{"compound": "NiP on Ge(001)", "method": "ML-r²SCAN with HSE06 band edges", "remark": "this method failed a lab check", "barrier height Φ_Bn [eV]": 0.6}
{"compound": "Ir2InC", "space_group": "P63/mmc", "method": "ML-PBEsol", "ρ(300 K) [μΩ cm]": 23}